Crystal; Symmetry; Case; Functional; Result
GeC; P3m1; at 300 K; ML-r2SCAN; lattice thermal conductivity without isotope scattering 282 W m⁻¹ K⁻¹
tetragonal Ni₄CdO₅; P-4m2, tetragonal; temperature: 300; ML-r2SCAN; κL (avg., isotopically pure, 300 K, r2SCAN-BTE) 15.9 W m⁻¹ K⁻¹
orthorhombic ordered BaTe₀.₅Se₂.₅; Pmmn, orthorhombic; -; ML-r2SCAN+rVV10; κL (avg., isotopically pure, 300 K, r2SCAN-BTE) 0.77 W m⁻¹ K⁻¹
trigonal cadmium hydroxyfluoride; P-31m, trigonal; at T = 300 K; ML-r2SCAN; lattice thermal conductivity without isotope scattering 4.1 W m⁻¹ K⁻¹
monoclinic strontium zinc oxide; Cm, monoclinic; at T = 300 K; ML-r2SCAN; lattice thermal conductivity without isotope scattering 4.7 W m⁻¹ K⁻¹
MgMnTeO6; P312; temperature: 300; ML-r2SCAN; κL (avg., isotopically pure, 300 K, r2SCAN-BTE) 14.0 W m⁻¹ K⁻¹
tetragonal Cu₃Ra₂O₄F₂; I4/mmm, tetragonal; at T = 300 K; ML-r2SCAN; lattice thermal conductivity without isotope scattering 2.34 W m⁻¹ K⁻¹
Fr2Rb4Mg3Bi2As2; P-1; temperature: 300; ML-r2SCAN+rVV10; κL (avg., isotopically pure, 300 K, r2SCAN-BTE) 0.41 W m⁻¹ K⁻¹
Ti2Ni2GaSb; I-42d; temperature: 300; ML-r2SCAN; κL (avg., isotopically pure, 300 K, r2SCAN-BTE) 14.6 W m⁻¹ K⁻¹
cubic thallium indium diselenide; Fd-3m, cubic; at T = 300 K; ML-r2SCAN; lattice thermal conductivity without isotope scattering 0.80 W m⁻¹ K⁻¹
rhombohedral Ti₂NiMg₄O₁₂; R-3, rhombohedral; temperature: 300; ML-r2SCAN; κL (avg., isotopically pure, 300 K, r2SCAN-BTE) 8.7 W m⁻¹ K⁻¹
rhombohedral TiSi₂N₄; R-3, rhombohedral; at T = 300 K; ML-r2SCAN; lattice thermal conductivity without isotope scattering 46 W m⁻¹ K⁻¹
triclinic Lu₄Ge₃O₁₂; P-1, triclinic; -; ML-r2SCAN; κL (avg., isotopically pure, 300 K, r2SCAN-BTE) 4.2 W m⁻¹ K⁻¹
rhombohedral IrSeF; R3m, rhombohedral; at T = 300 K; ML-r2SCAN+rVV10; lattice thermal conductivity without isotope scattering 20.6 W m⁻¹ K⁻¹
triclinic BiBe₅Na₂AsO₁₀; P-1, triclinic; -; ML-r2SCAN; κL (avg., isotopically pure, 300 K, r2SCAN-BTE) 3.5 W m⁻¹ K⁻¹
trigonal PtCuCl₆; P-3c1, trigonal; at T = 300 K; ML-r2SCAN; lattice thermal conductivity without isotope scattering 2.04 W m⁻¹ K⁻¹
monoclinic C₆H₁₀N₃O₁₁P₂Tb; C2/c, monoclinic; at T = 300 K; ML-r2SCAN; lattice thermal conductivity without isotope scattering 1.27 W m⁻¹ K⁻¹
CuZnYTe3; Cm; -; ML-r2SCAN+rVV10; κL (avg., isotopically pure, 300 K, r2SCAN-BTE) 2.93 W m⁻¹ K⁻¹
BeBr2; P42/nmc; -; ML-r2SCAN+rVV10; κL (avg., isotopically pure, 300 K, r2SCAN-BTE) 11.2 W m⁻¹ K⁻¹
monoclinic ZrCr₂ZnSe₆; P2/m, monoclinic; at T = 300 K; ML-r2SCAN+rVV10; lattice thermal conductivity without isotope scattering 2.54 W m⁻¹ K⁻¹
orthorhombic Cu₂GeO₄; Imma, orthorhombic; -; ML-r2SCAN; κL (avg., isotopically pure, 300 K, r2SCAN-BTE) 14.7 W m⁻¹ K⁻¹
orthorhombic La₂Te₂O; Fddd, orthorhombic; temperature: 300; ML-r2SCAN+rVV10; κL (avg., isotopically pure, 300 K, r2SCAN-BTE) 2.16 W m⁻¹ K⁻¹
CdP2; P21/c; temperature: 300; ML-r2SCAN; κL (avg., isotopically pure, 300 K, r2SCAN-BTE) 7.5 W m⁻¹ K⁻¹
monoclinic Al₄La₂Sr₆O₁₅; C2, monoclinic; -; ML-r2SCAN; κL (avg., isotopically pure, 300 K, r2SCAN-BTE) 1.08 W m⁻¹ K⁻¹